These calculated values have been blurred a little, so none is exact

β-Si3N4, Mg on Si's site by approximate HSE06 → energy of the 0/-1 transition above the valence band top 0.49 eV